Estimated by a model fitted to DFT

film of Sr(0001) (P6_3/mmc) on Sc3InN(111) (Pm-3m)
functional: surrogate r2SCAN+rVV10
work of interfacial separation: 1.73 J m⁻²